Machine-learning estimates, not calculations

formula  symmetry  case  functional  remark  result
wurtzite GaN  -  first-neighbour pair formed by the Ti_Ga substitutional defect and the Al-on-Ga substitution  estimated HSE06  -  E_B (neutral) 0.01 eV
monoclinic HfO2  -  La on the Hf site paired with a K atom at an interstitial site  surrogate HSE06  shallow levels aren't counted  +2/+1 level relative to the VBM 0.22 eV
SiC  -  Cd_Si–V_Si pair carrying total charge -2, 4H  ML-HSE06  -  diffusion barrier 3.56 eV
bixbyite Sc2O3  -  interstitial Fe, q = +2  ML-estimated HSE06  -  migration barrier 1.46 eV
rock-salt MgO  -  Y_Mg-V_Mg complex  ML-predicted HSE06  -  binding energy (positive if they attract) (Y_Mg(+1) + v_Mg(0) → Y_Mg–v_Mg(+1)) 0.46 eV
monoclinic ZrO2  P21/c  vacancy on the Zr site next to an extra, interstitial Co atom  estimated HSE06  -  energy released by the reaction v_Zr(0) + Co_i(+2) → v_Zr–Co_i(+2) 2.18 eV
alpha-quartz GeO2  P3121  complex of the In-on-Ge substitution and Al occupying one Ge site at nearest-neighbour separation  ML-HSE06  shallow levels aren't counted  position of the 0/-1 level above the VBM 1.45 eV
α-Al2O3  R-3c  first-neighbour pair formed by Ta substituting for Al and Fe on the Al sublattice  ML-predicted HSE06  -  binding energy for Fe_Al(-1) + Ta_Al(+1) → Fe_Al–Ta_Al(0) 1.18 eV
bixbyite In2O3  Ia-3  Sn_In substitutional defect as a nearest neighbour of Be at a site normally held by In  ML-estimated HSE06  -  binding energy in the neutral charge state 1.89 eV
2H-AlN  -  single Mn interstitial directly beside one Zn atom in place of a host Al atom  ML-HSE06  shallow levels aren't counted  +1/0 level below the conduction band minimum 2.91 eV
zinc-blende GaAs  -  complex of As replacing a Ga atom and a Ta atom occupying a Ga site  surrogate HSE06  -  binding energy with pair and constituents neutral 0.37 eV
bulk hexagonal BN  -  nearest-neighbor pair of a magnesium atom occupying a boron site and lithium on the boron site  ML-estimated HSE06  shallow levels aren't counted  thermodynamic charge transition level (-1/-2) from the valence band 3.23 eV
β-Si3N4  -  first-neighbour pair formed by the P-on-Si substitution and Cd occupying one Si site  ML-predicted HSE06  shallow levels aren't counted  transition level above valence band (0/-1) 1.13 eV
bulk 2H-MoS2  -  Re_Mo-Te_S complex  ML-HSE06  shallow levels aren't counted  +1/0 thermodynamic level (from VBM) 0.99 eV
diamond  -  Cu on C's site next to I on C's site  surrogate HSE06  -  binding energy with pair and constituents neutral 7.44 eV
silicon  -  Cl_Si-Co_i pair  estimated HSE06  -  binding energy (positive if they attract) (Fermi level at the valence band's top) -0.47 eV
tetragonal SrTiO3  -  nearest-neighbour configuration of Cu at an interstitial site and one Ca atom in place of a host Sr atom  ML-predicted HSE06  shallow levels aren't counted  location of ε(+3/+2) above the valence band edge 0.43 eV
germanium  -  interstitial O adjacent to a single Zn atom replacing Ge  ML-predicted HSE06  -  binding energy (positive if they attract) (Zn_Ge(-2) + O_i(0) + 2 h⁺ → Zn_Ge–O_i(0)) 0.21 eV